These calculated values have been blurred a little, so none is exact

approximate HSE06 gives a vacant O site directly beside C occupying one O site in alpha-quartz SiO2 (remark: the host may rearrange around C_O–v_O(+4); C_O–v_O(+4) may not be converged) an energy gain upon C_O(+2) + v_O(+2) → C_O–v_O(+4) of -2.09 eV.

approximate HSE06 gives the first-neighbour pair formed by Mg occupying one Hf site and Mg on the Hf sublattice in HfO2 (Pca21) (remark: the host may rearrange around Mg_Hf–Mg_Hf(0); the host may rearrange around Mg_Hf(0)) a reaction energy gain for Mg_Hf(0) + Mg_Hf(0) → Mg_Hf–Mg_Hf(0) of 1.41 eV.